Estimates from a network trained on simulations for real and hypothetical materials (not first-principles results).

With ML-r2SCAN meta-GGA, we obtain for In₄O₁₂Sn₃ (space group P1̄) an electronic permittivity by r2SCAN of 4.4.

Calculations on an Au₃Cu/silicon (111) stack, with interfacial Bi with ML-r²SCAN with HSE06 band edges (remark: this method failed a lab check) yield an electron barrier of 0.5 eV.

With ML-r²SCAN with HSE06 band edges, we obtain for Li at the Zn position (Li_Zn) in AlAsSeZn (space group R3m) (remark: further charges may be stable) a transition level above valence band (0/-1) of 0.4 eV.

Calculations on Au₂Cd₄K (space group P4₂/mnm) with ML-r2SCAN meta-GGA yield a plasma frequency of 5.1 eV.